crystal, theory, valence offset (film less substrate) [eV]
cubic ScAuSn(110)/cubic Cu3NbSe4(110) interface, ML-r2SCAN+rVV10 with HSE06 band edges, 1.44